{"compound": "monoclinic ThPd₂Al₂", "space_group": "Cm, monoclinic", "method": "ML-PBEsol with spin–orbit coupling", "bulk resistivity at room temperature [μΩ·cm]": 40}